Within ML-r2SCAN+rVV10, amorphous Al91Co9 oxide (remark: a learned potential made the glass) is found to have a density of 3.37 g/cm3.
ordered Ni$_3$Ge$_{0.5}$Si$_{0.5}$ in #123 was studied in ML-r2SCAN, where its estimated band gap E$_g$ equals 0.00 eV.